Predictions of a model fitted to DFT for known or invented materials (not calculations):

[ML-r2SCAN] tetragonal Ac4La6Mg3Ge15Rh9 (P-4m2, no. 115): interband ε2 (1 eV) = 25
[ML-r2SCAN] BaPr2CoS5 (I4/mcm), (101) surface (remark: 4f levels left out): predicted gap at face = 0.8 eV